Estimated by a model fitted to DFT

estimated HSE06 predicts that substitutional Sc on the In site immediately neighbouring Al substituting for Ga in crystalline InGaZnO4, with Ga and Zn ordered in rows has a binding energy (positive if they attract) (Fermi level at mid-gap) of 0.01 eV.

surrogate HSE06 gives a vacant O site as a nearest neighbour of Nb substituting for Hf in HfO2 (Pca21) a binding energy of the -3 complex of 1.01 eV.

ML-predicted HSE06 predicts that an extra N atom between lattice sites directly beside Li occupying one Ga site in wurtzite GaN has a binding energy (Fermi level at the conduction band's bottom) of 0.46 eV.

surrogate HSE06 gives W_i carrying total charge +4 in β-Ga2O3 a migration enthalpy of 1.49 eV.

estimated HSE06 gives a Ti atom occupying a Hf site beside Sb replacing a Zr atom in Hf0.5Zr0.5O2 in hafnia's polar orthorhombic form, with Hf and Zr in alternate (001) planes a fixed-charge binding energy (q = +2) of 0.05 eV.

ML-estimated HSE06 predicts that Ta on Al's site next to Y on Al's site in wurtzite AlN (P63mc) has an association energy for Ta_Al(-1) + Y_Al(0) → Ta_Al–Y_Al(-1) of 0.62 eV.

ML-predicted HSE06 predicts that Cl migration by the vacancy mechanism in BN (F-43m) (zinc-blende, on N's site, paired with a vacancy of N, charge +1) has a migration barrier of 7.46 eV.

estimated HSE06 predicts that a complex of hafnium in place of one silicon atom and strontium at a silicon site in low quartz (SiO2) has a binding energy at E_F = the valence band's top of 0.74 eV.

ML-estimated HSE06 predicts that tungsten migration by the interstitial mechanism in Al2O3 (R-3c) (corundum, charge +3) has a migration barrier of 3.67 eV.

estimated HSE06 predicts that the C_Ge-Te_O pair in quartz-type GeO2 (remark: shallow levels aren't counted) has a E_C − ε(+4/+3) of 5.18 eV.

ML-HSE06 predicts that the 1NN complex of the Mg_Si substitutional defect with a single Na atom replacing Si in 4H-SiC (P63mc) has a reaction energy gain for Mg_Si(-2) + Na_Si(-3) → Mg_Si–Na_Si(-5) of -2.34 eV.

ML-HSE06 predicts that C on Si's site next to interstitial Si in diamond cubic Si (Fd-3m) has a binding energy (positive if they attract) (C_Si(0) + Si_i(-1) → C_Si–Si_i(-1)) of 1.48 eV.

surrogate HSE06 predicts that the +1 state of the interstitial As atom in ZnO (wurtzite) has a migration enthalpy of 0.79 eV.

estimated HSE06 gives a nearest-neighbor pair of an O interstitial and substitutional N on the O sublattice in monoclinic ZrO2 (remark: shallow levels aren't counted) a thermodynamic +6/+5 level above the valence band of 0.03 eV.

ML-HSE06 predicts that the Ag_La-V_O complex in hexagonal La2O3 has a binding energy for all-neutral constituents of 6.64 eV.